ML estimates (not calculations):

ML-r2SCAN+rVV10 with HSE06 band edges run on lead(001) deposited on olivine-structured beryllium aluminate (101) finished: Schottky barrier to the conduction band = 4.61 eV